Estimated by a model fitted to DFT

Crystal	Theory	Remark	Work per unit area to separate the interface into two free surfaces [J m⁻²]
hcp Os(101̄0)/kesterite Cu₂ZnSnS₄(100) stack	surrogate r2SCAN+rVV10	this method failed a lab check: work of separation	2.52
tetragonal TaO₂(100)/cubic BeSe(110) stack	surrogate r2SCAN+rVV10	this method failed a lab check: work of separation	1.47